Surrogate-model predictions

Q: What does surrogate r2SCAN+rVV10 give for Ru7B3 (11-20)/RuO2 (100)?
A: The work of separation is 3.38 J m-2.

Task: estimate the surrogate r2SCAN+rVV10 result for VTc (111)/tetragonal MoO2 (100).
Answer: work of separation 2.93 J m-2

Q: What does surrogate r2SCAN+rVV10 give for Zr3Si (100)/Ca3Ti2O7 (100) (remark: this method failed a lab check: work of separation)?
A: The work of separation is 2.09 J m-2.

Task: estimate the surrogate r2SCAN+rVV10 result for Bi3Se4 (0001)/TiGa3 (101).
Answer: work of separation 1.55 J m-2

Q: What does surrogate r2SCAN+rVV10 give for tetragonal MoO2 (100)/Ir (110)?
A: The work of separation is 2.78 J m-2.

Q: What does surrogate r2SCAN+rVV10 give for Ti5Se4 (110)/Bi12SiO20 (110) (remark: this method failed a lab check: work of separation)?
A: The work of separation is 1.37 J m-2.

Task: estimate the surrogate r2SCAN+rVV10 result for Pd3Sn (100)/Cs (110).
Answer: work of separation 1.23 J m-2

Task: estimate the surrogate r2SCAN+rVV10 result for LiGa (111)/YbSi2 (10-11).
Answer: work of separation 1.1 J m-2

Task: estimate the surrogate r2SCAN+rVV10 result for Nb3Sn (100)/AgScO2 (01-12) (remark: this method failed a lab check: work of separation).
Answer: work of separation 2.25 J m-2

Task: estimate the surrogate r2SCAN+rVV10 result for Ti5Se4 (100)/SrCu2O2 (100) (remark: this method failed a lab check: work of separation).
Answer: work of separation 0.76 J m-2

Q: What does surrogate r2SCAN+rVV10 give for RuTe2 (111)/AlSb (111)A?
A: The work of separation is 1.64 J m-2.

Q: What does surrogate r2SCAN+rVV10 give for Co2Si (001)/Si2N2O (010) (remark: this method failed a lab check: work of separation)?
A: The work of separation is 2.08 J m-2.

Task: estimate the surrogate r2SCAN+rVV10 result for LaSn3 (111)/MgPd (111).
Answer: work of separation 2.29 J m-2

Task: estimate the surrogate r2SCAN+rVV10 result for Fd-3m TiW(100) [bcc (100)] on P-1 Bi4O7(010) (remark: this method failed a lab check: work of separation).
Answer: work of separation 3.19 J m-2

Q: What does surrogate r2SCAN+rVV10 give for Zr (10-10)/SrH2 (100) (remark: this method failed a lab check: work of separation)?
A: The work of separation is 1.72 J m-2.

Q: What does surrogate r2SCAN+rVV10 give for YB2 (10-11)/NbSi2 (10-10)?
A: The work of separation is 3.37 J m-2.

Q: What does surrogate r2SCAN+rVV10 give for TaB2 (10-11)/TiB (210)?
A: The work of separation is 3.81 J m-2.

Task: estimate the surrogate r2SCAN+rVV10 result for CuAu(101) on ZrO2(110) (polar orthorhombic hafnia structure) (remark: this method failed a lab check: a work of adhesion's change between two substrates).
Answer: work of separation 1.21 J m-2

Q: What does surrogate r2SCAN+rVV10 give for rhombohedral Ga2O3 (01-12)/BaF2 (110)?
A: The work of separation is 0.89 J m-2.

Task: estimate the surrogate r2SCAN+rVV10 result for SrBi2Ta2O9 (100)/Bi2GeO5 (100).
Answer: work of separation 2.59 J m-2

Task: estimate the surrogate r2SCAN+rVV10 result for Fm-3m Cu(111) on Fm-3m Pd(100).
Answer: work of separation 3.69 J m-2

Q: What does surrogate r2SCAN+rVV10 give for La (111) on top of GaN (10−10) (remark: this method failed its lab check)?
A: The work of separation is 2.64 J m-2.

Task: estimate the surrogate r2SCAN+rVV10 result for Ni3P (110)/Cu2HgSiTe4 (001) (remark: this method failed a lab check: work of separation).
Answer: work of separation 1.12 J m-2

Q: What does surrogate r2SCAN+rVV10 give for TiSi2 (010) (Fddd)/MgPd (110)?
A: The work of separation is 2.42 J m-2.